Formula & Symmetry & System & Theory & Remark & ε(0/+) − Ev [eV] \\
\hline
ordered Cs0.5Na0.5Hf2Cu3Te6 & Pm & Ti replacing Hf & ML-HSE06 hybrid DFT & further charges may be stable & 0.01 \\
AgCuCdGeSe4 & I-4 & V on Cu's site & ML-HSE06 hybrid DFT & further charges may be stable & 0.80 \\
FrAg3S2 & P-3m1 & Tm replacing Ag & ML-r²SCAN with HSE06 band edges & further charges may be stable; 4f levels left out & 1.84 \\
TiSnO4 & I4_1md & Sb replacing Sn & ML-HSE06 hybrid DFT & further charges may be stable & 3.12 \\